# Estimates from a network trained on simulations for possibly hypothetical materials

When SiGeMoO7 in I-42m is calculated with ML-r²SCAN+U, the max. atomic moment is 0.67 μB. When CuTaB in #62 is calculated with ML-r2SCAN, the max. atomic moment is 0.131 μB. We ran ML-r2SCAN on Co3Zn in C2221 and found that its max. atomic moment is 1.95 μB. When cupromolybdite (Mo2Cu3O9) is calculated with ML-r²SCAN+U+rVV10, the max. atomic moment is 0.71 μB. We ran ML-r²SCAN+rVV10 on Ga15RuSi8Te8 in #5 and found that its max. atomic moment is 0.47 μB. We ran ML-r2SCAN on AlCuPt6 in #210 and found that its max. atomic moment is 0.177 μB. We ran ML-r²SCAN+U+rVV10 on GdCo2YO5 in #1 and found that its max. atomic moment is 7.0 μB. When Ga3Ni3Mn2 in #62 is calculated with ML-r2SCAN, the max. atomic moment is 3.59 μB. We ran ML-r2SCAN on Ir3YB in #221 and found that its max. atomic moment is 0.158 μB. We ran ML-r2SCAN on Fe5N in #187 and found that its max. atomic moment is 2.88 μB. When Ti6IrBr in Pmm2 is calculated with ML-r2SCAN, the max. atomic moment is 0.40 μB. When VSr3P2S6O3 in #2 is calculated with ML-r²SCANh, the max. atomic moment is 2.18 μB.